Properties predicted by machine learning for possibly hypothetical materials (not calculations)

ML-r2SCAN meta-GGA run on amorphous Al47Zn29La14P10 oxide (remark: a learned potential made the glass) finished: dielectric constant κ (static) = 11.3
ML-r2SCAN+rVV10 with HSE06 band edges run on cubic Nb3Pt (100)/trirutile Bi2MgO6 (100) Schottky contact (remark: this method failed a lab check) finished: n-type Schottky barrier height = -1.07 eV
ML-r2SCAN with HSE06's shift run on melt-quenched amorphous tin aluminum zinc oxide (Sn0.5Al0.3Zn0.2O1.65) (remark: a learned potential made the glass; this method failed a lab check) finished: predicted optical band gap E_g from the Tauc plot = 2.75 eV
ML-r2SCAN meta-GGA run on tetragonal CaZnSbF(112) surface (P4/nmm) finished: surface energy per unit area = 0.48 J m-2